Surrogate-model predictions

La4Ti3O12(0001) deposited on Sr3V2O8(0001); ML-r2SCAN+rVV10; ideal work of separation 1.89 J m⁻²
Ir2P(111) deposited on TiIr3(110); ML-r2SCAN+rVV10; ideal work of separation 4.12 J m⁻²